Machine-learning estimates (not simulated directly).

* amorphous Si66Gd34 oxynitride with 32% N: ML-HSE (remark: a learned potential made the glass) predicted E_g (with band tails) 4.4 eV
* interface of Al₀.₀₆₂₅Ga₀.₉₃₇₅N with In₀.₀₆₂₅Al₀.₃₁₂₅Ga₀.₆₂₅N, (0001) orientation, at the in-plane lattice constant of GaN: ML-HSE06 + SOC (remark: this method failed a lab check) VBO (Al₀.₀₆₂₅Ga₀.₉₃₇₅N − In₀.₀₆₂₅Al₀.₃₁₂₅Ga₀.₆₂₅N) 0.1 eV
* MnB₂O₅ (No. 9): ML-HSE formation enthalpy -2.1 eV per atom
* BeAg₂SiS₄ (No. 7): ML-HSE predicted energy gap 3.5 eV